Estimates, from a fitted model

Columns: ML-estimated elastic stiffness constant C44 [GPa]; ML-estimated atomic volume [Å³]; ML-estimated Debye temperature θ_D [K]; ML-estimated melting temperature [K]; ML-estimated ΔH_f [eV/atom]
Fe2Co3Ge3O12: 70 10.5 555 1583 -1.72
In$_2$Ti$_2$LuC: 64 17.8 324 1782 -0.55
ErSi$_3$: 64 17.1 412 1396 -0.42
As$_{0.85}$Sb$_{0.15}$: 39 23 256 857 -0.01
InSr$_3$I$_3$F$_6$: 13 23 194 1108 -3.05
Nb$_{0.86}$Ta$_{0.14}$: 28 18.1 260 2637 -0.04
V$_2$La: 14 21 180 1309 0.10
CrNi$_2$C$_2$Ti: 100 10.0 541 1718 -0.34